compound & theory & remark & formation energy [eV/atom] \\
\hline
glassy 97SiO2-3MgO (mol%) & ML-DFT-r2SCAN & a learned potential made the glass & -2.9 \\